Q: What does ML-r²SCAN give for Ti at infinite dilution in zirconium (Zr) (Im-3m)?
A: The heat of solution with respect to the pure elemental solute is 0.34 eV.

Q: What does ML-r²SCAN give for Sn at infinite dilution in phosphorus (P) (I41/amd)?
A: The heat of solution with respect to the pure elemental solute is 0.60 eV.

Q: What does ML-r²SCAN give for Au at infinite dilution in rhodium (Rh) (Fm-3m)?
A: The heat of solution with respect to the pure elemental solute is 0.79 eV.

Q: What does ML-r²SCAN+rVV10 give for a dilute substitutional B atom (B_Ge) in germanium (Ge) (P63/mmc)?
A: The heat of solution with respect to the pure elemental solute is 0.78 eV.

Q: What does ML-r²SCAN give for Ir at infinite dilution in aluminum (Al) (Fm-3m)?
A: The heat of solution with respect to the pure elemental solute is -2.21 eV.

Q: What does ML-r²SCAN give for Cu at infinite dilution in gallium (Ga) (P63/mmc)?
A: The heat of solution with respect to the pure elemental solute is 0.25 eV.

Task: estimate the ML-r²SCAN result for Mg at infinite dilution in strontium (Sr) (P63/mmc).
Answer: heat of solution with respect to the pure elemental solute 0.31 eV

Task: estimate the ML-r²SCAN+rVV10 result for Ag at infinite dilution in platinum (Pt) (R-3m).
Answer: heat of solution with respect to the pure elemental solute 0.15 eV

Q: What does ML-r²SCAN give for Fe at infinite dilution in tin (Sn) (Fd-3m)?
A: The heat of solution with respect to the pure elemental solute is 2.20 eV.

Q: What does ML-r²SCAN give for Mn at infinite dilution in body-centered cubic niobium?
A: The heat of solution with respect to the pure elemental solute is 0.19 eV.

Task: estimate the ML-r²SCAN result for Te at infinite dilution in manganese (Mn) (P4132).
Answer: heat of solution with respect to the pure elemental solute 0.26 eV

Q: What does ML-r²SCAN give for Ti at infinite dilution in bcc cobalt?
A: The heat of solution with respect to the pure elemental solute is -0.91 eV.